Estimated by a model fitted to DFT

According to surrogate r2SCAN+rVV10, a Ni2Si(101) [Pnma]/TlI(010) [Cmcm] junction (remark: this method failed a lab check: work of separation) has a work of separation of 0.9 J m-2.
According to surrogate r2SCAN+rVV10, Rh(111) on a tugarinovite-type WO2(111) substrate (remark: this method has passed no lab check, and failed one on pairs that react) has a work of separation of 2.53 J m-2.
At the surrogate r2SCAN+rVV10 level, a Sr2Nb5O9(001) [P4/mmm]/AuSn4(010) [Ccce] junction shows a work of separation of 0.95 J m-2.
According to surrogate r2SCAN+rVV10, Pnma CoB(001) on Im-3m W(111) has a work of separation of 4.57 J m-2.
According to surrogate r2SCAN+rVV10, a RhTe(10-10) [P6_3/mmc]/Ba3P2O8(0001) [R-3m] junction (remark: this method failed a lab check: work of separation) has a work of separation of 0.29 J m-2.
At the surrogate r2SCAN+rVV10 level, a LaTe(100) [Fm-3m]/BiAlO3(11-20) [R3c] junction (remark: this method failed a lab check: work of separation) shows a work of separation of 1.72 J m-2.
At the surrogate r2SCAN+rVV10 level, an AlTaO4(010) [Pbcn]/P(010) [Cmce] junction shows a work of separation of 0.36 J m-2.
According to surrogate r2SCAN+rVV10, Ce(111) on an orthorhombic perovskite-type SrHfO3(001) substrate (remark: this method failed a lab check: a work of adhesion's change between two substrates) has a work of separation of 1.75 J m-2.
According to surrogate r2SCAN+rVV10, Al(001) on Si-ended W5Si3(110) (W5Si3 structure) (remark: this method has passed no lab check, and failed one on pairs that react) has a work of separation of 2.1 J m-2.
At the surrogate r2SCAN+rVV10 level, an Ag2BaS2(0001) [P-3m1]/Au2O3(110) [Fdd2] junction shows a work of separation of 1.31 J m-2.
According to surrogate r2SCAN+rVV10, a Pd(111) [Fm-3m]/MgCu2(111) [Fd-3m] junction has a work of separation of 4.14 J m-2.
According to surrogate r2SCAN+rVV10, a VB(010) [Cmcm]/BaSb2O6(11-20) [P-31m] junction (remark: this method failed a lab check: work of separation) has a work of separation of 3.74 J m-2.
At the surrogate r2SCAN+rVV10 level, I4/mcm Nb5Ge3(211) on I41/a BaMoO4(101) (remark: this method failed a lab check: work of separation) shows a work of separation of 1.1 J m-2.
At the surrogate r2SCAN+rVV10 level, a PtSn(10-10) [P6_3/mmc]/Ti2AlC(0001) [P6_3/mmc] junction shows a work of separation of 3.4 J m-2.
At the surrogate r2SCAN+rVV10 level, a Ru7B3(10-10) [P6_3mc]/FeSi2(010) [Cmce] junction (remark: this method failed a lab check: work of separation) shows a work of separation of 4.3 J m-2.
According to surrogate r2SCAN+rVV10, P63/mmc MoS2(0001) on P21/m ZrSe3(001) has a work of separation of 0.32 J m-2.
According to surrogate r2SCAN+rVV10, a Mg(10-10) [P6_3/mmc]/ScTe(10-10) [P6_3/mmc] junction has a work of separation of 0.51 J m-2.
According to surrogate r2SCAN+rVV10, Fd-3m MgCu2(100) on P42/mnm MoO2(001) has a work of separation of 2.19 J m-2.
According to surrogate r2SCAN+rVV10, Pm-3m RuAl(100) on Fm-3m SrCl2(111) (remark: this method failed a lab check: work of separation) has a work of separation of 0.97 J m-2.
According to surrogate r2SCAN+rVV10, a NiSi(011) [Pnma]/Ca2Sn(100) [Pnma] junction (remark: this method failed a lab check: work of separation) has a work of separation of 1.98 J m-2.
At the surrogate r2SCAN+rVV10 level, a Ti2AlN(0001) [P6_3/mmc]/VNi3(001) [I4/mmm] junction shows a work of separation of 5.8 J m-2.
According to surrogate r2SCAN+rVV10, Pb(001) on NaCl(110) (rock salt structure) (remark: this method failed a lab check: a work of adhesion's change between two substrates) has a work of separation of 0.28 J m-2.
According to surrogate r2SCAN+rVV10, a TiAl3(001) [I4/mmm]/Zr3Te(110) [I-4] junction has a work of separation of 3.76 J m-2.
According to surrogate r2SCAN+rVV10, Al3Sc(111) on In2O3(11−20) (corundum structure) (remark: this method failed a lab check: a work of adhesion's change between two substrates) has a work of separation of 2.31 J m-2.